Properties predicted by machine learning for known or invented materials (not simulated directly).

We ran ML-r2SCAN+rVV10 on a film of monoclinic strontium metaniobate (101) on rhombohedral RbTmS2(10-14) (remark: this method failed a lab check) and found that its work of separation is 0.81 J/m². We ran ML-r2SCAN on PtMnB (space group I-4m2) and found that its predicted band gap is 0.00 eV. When Cl substituting for Se in BeSc2Se4 (beryllium scandium selenide) (space group Fd-3m) is calculated with ML-r2SCAN with HSE06 band edges (remark: further charges may be stable), the transition level above valence band (+1/0) is 1.20 eV. When amorphous Ti84Sc9Bi7 oxide is calculated with ML-r2SCAN+rVV10 (remark: a learned potential made the glass), the density is 4.39 g/cm³. When YIr2 on Si(001) is calculated with ML-r2SCAN with HSE06 band edges (remark: this method failed a lab check), the electron barrier is 0.48 eV. When SO2F2 (space group I41md) is calculated with ML-r2SCAN, the bulk modulus is 8.0 GPa. We ran ML-r2SCAN+rVV10 on Te0.9Y0.1 glass (remark: a learned potential made the glass) and found that its Young's modulus is 21.0 GPa. We ran ML-r2SCAN+rVV10 with HSE06 band edges on cubic indium arsenide (110) on rhombohedral KDyS2(0001) (remark: 4f levels left out) and found that its valence offset (film less substrate) is -0.63 eV. We ran ML-r2SCAN+rVV10 with HSE06 band edges on 1L-ZrNCl contacted by iridium(111) (remark: this method failed a lab check) and found that its electron barrier is 0.53 eV. When a (201)-oriented surface of LaIr2GaSi (lanthanum iridium gallium silicide) (space group P4/nmm) is calculated with ML-r2SCAN, the work function is 3.69 eV. When C substituting for As in Be2Si2SbAs3 (space group Pc) is calculated with ML-r2SCAN+rVV10 with HSE06 band edges (remark: further charges may be stable), the transition level above valence band (+1/0) is 0.01 eV. When amorphous In52Sn48 oxide is calculated with ML-r2SCAN+rVV10 (remark: a learned potential made the glass), the Young's modulus is 118 GPa.